Estimated by a model fitted to DFT

When a film of Ir(100) on Ru(0001) is calculated with estimated r²SCAN+rVV10, the work of separation is 5.8 J/m2.
When a film of Hf2Si(211) on Hf2N2S(01-11) is calculated with estimated r²SCAN+rVV10 (remark: this method failed a lab check: work of separation), the work of separation is 1.9 J/m2.
We ran estimated r²SCAN+rVV10 on I4/mmm Ba2ZnN2(001) on R-3m RbTmS2(0001) and found that its work of separation is 0.3 J/m2.
We ran estimated r²SCAN+rVV10 on a film of NiAs(10-11) on Sr2NI(0001) (remark: this method failed a lab check: work of separation) and found that its work of separation is 0.4 J/m2.
When a film of PtGe2(110) on cubic NbN(100) is calculated with estimated r²SCAN+rVV10, the work of separation is 1.4 J/m2.
We ran estimated r²SCAN+rVV10 on a film of Si2N2O(100) on Bi2O2Te(112) and found that its work of separation is 1.7 J/m2.
When P21/m Ir4Si5(10-1) on Pm-3m ZrRu(100) is calculated with estimated r²SCAN+rVV10, the work of separation is 4.1 J/m2.
We ran estimated r²SCAN+rVV10 on a film of TbAs(100) on NiS(02-21) and found that its work of separation is 1.3 J/m2.